# Predictions of a model fitted to DFT for known or invented materials (not simulated directly)

monoclinic NbScSr2O6 (C2/m, No. 12)
functional: ML-DFT-r2SCAN
hole effective mass: 2.4 mₑ

rhombohedral Bi2CaTe4 (R-3m, No. 166)
functional: an ML model of a calculation of effective masses (r2SCAN on HSE06+D3's structure, without spin-orbit coupling)
direction-averaged hole mass: 0.5 mₑ

rhombohedral SnIn4Se2S6 (R3m, No. 160)
functional: ML-HSE06 with spin-orbit coupling where it matters, averaged at 300 K, over all directions
⟨m_h*⟩ (HSE06): 1.3 mₑ

Rb3NiO3 (C2/m)
functional: ML-r2SCAN+U
hole effective mass: 15 mₑ

monoclinic Mn8As7PS24 (P21, No. 4)
functional: ML-r2SCAN+rVV10
hole effective mass: 5 mₑ

cubic cesium telluride (Fm-3m, No. 225)
functional: ML-r2SCAN+rVV10
hole effective mass: 4 mₑ

rhombohedral Cr3InMg2S8 (R-3m, No. 166), carriers: holes
functional: ML-HSE06 with spin-orbit coupling where it matters, averaged at 300 K, over all directions
⟨m_h*⟩ (HSE06): 2.6 mₑ

triclinic C7H13Cl2Mo2NO6 (P-1, No. 2)
functional: ML-r2SCAN+rVV10
hole effective mass: 19 mₑ

CsCaInS3 (C2/c)
functional: ML-DFT-r2SCAN
hole effective mass: 1.8 mₑ

Sr2HfTa2N6 (I4/mmm)
functional: ML-DFT-r2SCAN
hole effective mass: 0.7 mₑ

Cs2Pb2Se3 (I213)
functional: ML-r2SCAN+rVV10
hole effective mass: 0.6 mₑ

rhombohedral Tm4B6O15 (R3, No. 146)
functional: ML-DFT-r2SCAN
hole effective mass: 6 mₑ

monoclinic MnH2Se2O8 (P21/c, No. 14)
functional: ML-DFT-r2SCAN
hole effective mass: 17 mₑ

monoclinic Rb2TcO8 (P21/c, No. 14)
functional: ML-DFT-r2SCAN
hole effective mass: 30 mₑ

trigonal AlScAc2O6 (P3121, No. 152)
functional: ML-DFT-r2SCAN
hole effective mass: 2.1 mₑ

triclinic VPd2LaO6 (P-1, No. 2)
functional: ML-r2SCAN+rVV10
hole effective mass: 2.7 mₑ

monoclinic Ta3TiCu3O11 (Cc, No. 9)
functional: ML-r2SCAN+U
hole effective mass: 7 mₑ

triclinic C15H13Cl2NOS (P-1, No. 2)
functional: ML-r2SCAN+rVV10
hole effective mass: 10 mₑ

monoclinic C3H6ClNO (P21/c, No. 14)
functional: ML-r2SCAN+rVV10, averaged at 300 K
direction-averaged hole mass: 7 mₑ

tetragonal BeRb2CsH5 (I4/mcm, No. 140)
functional: ML-DFT-r2SCAN
hole effective mass: 1.2 mₑ

tetragonal CsLuS2O8 (I4/mmm, No. 139)
functional: ML-DFT-r2SCAN
hole effective mass: 6 mₑ

monoclinic HgRb4S3 (Cc, No. 9)
functional: ML-r2SCAN+rVV10
hole effective mass: 8 mₑ

monoclinic LaHoPIrS6 (C2/c, No. 15)
functional: ML-r2SCAN+rVV10
hole effective mass: 1.6 mₑ

triclinic Mg2NaK3Si4O12 (P-1, No. 2)
functional: ML-DFT-r2SCAN
hole effective mass: 13 mₑ

BaZrF6 (P3m1)
functional: ML-r2SCAN+rVV10, averaged at 300 K
direction-averaged hole mass: 9 mₑ

LaAgOS (Pcca)
functional: ML-DFT-r2SCAN
hole effective mass: 1.1 mₑ

rhombohedral OsCs4O6 (R-3c, No. 167)
functional: ML-DFT-r2SCAN
hole effective mass: 12 mₑ

orthorhombic RhLu3S6 (Fdd2, No. 43)
functional: ML-r2SCAN+rVV10
hole effective mass: 1.6 mₑ

monoclinic Li2OHI (Pc, No. 7)
functional: ML-r2SCAN+U
hole effective mass: 2.9 mₑ

Na8Bi2Se (Immm)
functional: ML-r2SCAN+rVV10
hole effective mass: 0.6 mₑ

tetragonal WBaNaF8 (I-4, No. 82)
functional: ML-r2SCAN+U
hole effective mass: 27 mₑ

cubic IrCo3Zn2S8 (P4332, No. 212)
functional: ML-HSE06 with spin-orbit coupling where it matters, averaged at 300 K, over all directions
⟨m_h*⟩ (HSE06): 2.8 mₑ